All values below are estimates from a machine-learned model of what the named method would give, not calculations or measurements. Some random noise has been added.

For Nb-ended aluminium diboride-type NbB2(0001) coated with Pb(111), with a sheet density of 4.0e14 B atoms per cm² at the boundary (remark: this method has passed no lab check, and failed one on pairs that react), the ML-predicted r2SCAN+rVV10 impurity-modified work of separation is 2.5 J/m2.
What does ML-predicted r2SCAN give for the interfacial work of separation of an overlayer of NiAl(110) on BeAl2O4(100) (olivine structure) with an amount of Cr equivalent to 0.62 ML at the buried interface (remark: not checked against measurements)? 2.1 J/m2.
Note that the ML-predicted r2SCAN+rVV10 separation energy per unit area (after relaxation, impurity kept on the side that minimizes the energy) for the Pb(111)/Zr-ended Zr2SnC(0001) (211 MAX structure) boundary decorated with Cl at 1 monolayer coverage (remark: this method has passed no lab check, and failed one on pairs that react) is about 0.4 J/m².
Checked the ML-predicted r2SCAN relaxed adhesion energy (work per area to split the interface, minimized over which surface keeps the impurity) for the La(111)/B-ended CuAl2-type Ta2B(001) boundary decorated with N impurities at 3.0e14 cm⁻² (remark: not checked against measurements) and got 2.5 J/m2.
For In(101) deposited over S at a dose of 1.3e15 cm^-2 on BaWO4(001) (scheelite structure) (remark: not checked against measurements), we find the ML-predicted r2SCAN interfacial work of separation to be about 0.2 J/m².
The predicted relaxed separation energy per unit area for the Os(0001)/Pd2Si(11-21) (Fe2P structure) boundary decorated with 5.6 N atoms per square nanometre (remark: not checked against measurements), using ML-predicted r2SCAN, is about 1.7 J/m².
The ML-predicted r2SCAN result for the relaxed separation work of the TiN(001)/TaN-ended Ta2N(-12-11) (ε-Fe2N structure) boundary decorated with B at a coverage of 0.21 ML (remark: not checked against measurements) is 2.0 J/m2.
For the interfacial work of separation for Pd(001) on cubic perovskite-type SrMoO3(110) with Mn impurities at 4.5e14 cm⁻² between them (remark: not checked against measurements), the ML-predicted r2SCAN value is 1.83 J/m².
ML-predicted r2SCAN+rVV10 | an interface holding O at a dose of 9.9e14 cm^-2 between Ta(110) and MgO(001) (rock salt structure) (remark: this method failed a lab check: a work of adhesion's change between two substrates) | separation energy per unit area (after relaxation, impurity kept on the side that minimizes the energy) | 0.18 J/m2
With exchange and correlation described by ML-predicted r2SCAN+rVV10, the impurity-modified work of separation for Pb(001) on B-ended NbB2(0001) (aluminium diboride structure) with Cl impurities at 4.0e14 cm⁻² where the two meet (remark: this method has passed no lab check, and failed one on pairs that react) is about 1.2 J/m2.
As for the RuAl(110)/TaB(111) (CrB structure) stack with F at a dose of 3.9e14 cm^-2 between the layers (remark: this method has passed no lab check, and failed one on pairs that react), the separation energy per unit area (after relaxation, impurity kept on the side that minimizes the energy) with ML-predicted r2SCAN+rVV10 comes out at about 2.41 J/m2.
The ML-predicted r2SCAN+rVV10 relaxed work of separation (cost per unit area of detaching the film, with the impurity on the more favourable face) for a layer of Os(0001) on a substrate of HfO2(101) (tetragonal zirconia structure) with C at 13.4 atoms per nm² sandwiched between them (remark: this method failed a lab check: a work of adhesion's change between two substrates) is 1.25 J/m².
ML-predicted r2SCAN+rVV10 puts the work of separation (relaxed separated slabs minus the joined interface, per unit area, with the impurity on its preferred side) for RuAl(110) deposited over C at a coverage of 0.83 ML on rhenium diboride-type ReB2(11-20) (remark: this method has passed no lab check, and failed one on pairs that react) at 3.75 J/m2.
For the work of separation (relaxed separated slabs minus the joined interface, per unit area, with the impurity on its preferred side) for Ru(0001) deposited over 4.5 atoms/nm² of Cr on baddeleyite-type ZrO2(-111) (remark: not checked against measurements), the ML-predicted r2SCAN value is 1.4 J/m².
According to ML-predicted r2SCAN, the work of adhesion (energy per area to part the interface into relaxed surfaces, leaving the impurity where the energy is lower) for the Co(0001)/TiC(110) (rock salt structure) junction incorporating 13.3 atoms of Al per square nanometre (remark: not checked against measurements) equals about 3.7 J/m2.
Estimated relaxed work of adhesion for Au(001)/VN(110) (rock salt structure) with a sheet density of 1.1e15 Mn atoms per cm² between film and substrate (remark: this method has passed no lab check, and failed one on pairs that react) (ML-predicted r2SCAN+rVV10): about 3.86 J/m2.
